Estimates for ideal, clean interfaces

R-3m PdCoO2(0001) on Pnma LaBO3(100)
functional: surrogate r2SCAN+rVV10
remark: this method failed a lab check: work of separation
work of separation: 1.84 J/m²

RhSi(100) on Tm(10-11)
functional: surrogate r2SCAN+rVV10
work of separation: 3.7 J/m²

PdTe2(0001) on Nb5Se4(110)
functional: surrogate r2SCAN+rVV10
work of separation: 0.75 J/m²

TiSe(10-10) on TmAu(100)
functional: surrogate r2SCAN+rVV10
work of separation: 2.13 J/m²

Fm-3m YSe(100) on P63/mmc VP(10-10)
functional: surrogate r2SCAN+rVV10
work of separation: 1.66 J/m²

TaO2(110) on BiF3(100)
functional: surrogate r2SCAN+rVV10
remark: this method failed a lab check: work of separation
work of separation: 1.54 J/m²

P213 RhSi(100) on I4/mmm NbGa3(101)
functional: surrogate r2SCAN+rVV10
work of separation: 2.82 J/m²

Fm-3m TiN(100) on I4/mmm In(001)
functional: surrogate r2SCAN+rVV10
work of separation: 0.9 J/m²

IrO2(110) on YPt3(100)
functional: surrogate r2SCAN+rVV10
work of separation: 3.48 J/m²

ZrAl3(001) on Mg2NF(001)
functional: surrogate r2SCAN+rVV10
remark: this method failed a lab check: work of separation
work of separation: 2.04 J/m²

P6/mmm YCu5(10-10) on Pm-3m TbZn(100)
functional: surrogate r2SCAN+rVV10
work of separation: 2.84 J/m²

Ta2AlC(0001) on KN3(100)
functional: surrogate r2SCAN+rVV10
remark: this method failed a lab check: work of separation
work of separation: 1.11 J/m²

TiGe2(001) on SnO2(101)
functional: surrogate r2SCAN+rVV10
remark: this method failed a lab check: work of separation
work of separation: 2.2 J/m²

Ba3SnO(100) on PdCoO2(0001)
functional: surrogate r2SCAN+rVV10
work of separation: 3.88 J/m²

Ti6Ge5(010) on NiSi2(110)
functional: surrogate r2SCAN+rVV10
work of separation: 2.49 J/m²

Ba2ZnSb2(110) on Cs2P3(111)
functional: surrogate r2SCAN+rVV10
work of separation: 0.49 J/m²

Pm-3n V3Si(100) on P6/mmm BaAg5(11-21)
functional: surrogate r2SCAN+rVV10
work of separation: 2.22 J/m²

P63/mmc Os(10-11) on Fm-3m Ag(110)
functional: surrogate r2SCAN+rVV10
work of separation: 3.15 J/m²

Imm2 Cu2GeTe3(010) on P63/mmc Os(0001)
functional: surrogate r2SCAN+rVV10
work of separation: 2.23 J/m²

LaNi2(111) on Ca5P3O12F(0001)
functional: surrogate r2SCAN+rVV10
remark: this method failed a lab check: work of separation
work of separation: 0.91 J/m²

SrMg(100) on MgGeP2(001)
functional: surrogate r2SCAN+rVV10
remark: this method failed a lab check: work of separation
work of separation: 2.57 J/m²

Zr(10-11) on MoN(10-10)
functional: surrogate r2SCAN+rVV10
work of separation: 4.38 J/m²

Ta(100) on Mg(10-11)
functional: surrogate r2SCAN+rVV10
work of separation: 2.44 J/m²

GaAs(110) on XeF4(10-2)
functional: surrogate r2SCAN+rVV10
work of separation: 2.29 J/m²

C2/m Gd3BiO3(100) on I4/mmm Sr2ZnN2(001)
functional: surrogate r2SCAN+rVV10
work of separation: 1 J/m²

TaB2(10-12) on ZnTe(110)
functional: surrogate r2SCAN+rVV10
remark: this method failed a lab check: work of separation
work of separation: 1.54 J/m²

Ag(110) on LaH2(111)
functional: surrogate r2SCAN+rVV10
work of separation: 1.5 J/m²

HfN(100) on WB(112)
functional: surrogate r2SCAN+rVV10
work of separation: 3.61 J/m²

SrPd2(111) on TaGe2(0001)
functional: surrogate r2SCAN+rVV10
work of separation: 2.23 J/m²

Nb5Se4(110) on ScGe(111)
functional: surrogate r2SCAN+rVV10
work of separation: 1.29 J/m²

Ti5Si4(001) on SrMg(100)
functional: surrogate r2SCAN+rVV10
work of separation: 2.24 J/m²

BiAlO3(11-20) on NiSi3P4(102)
functional: surrogate r2SCAN+rVV10
work of separation: 1.98 J/m²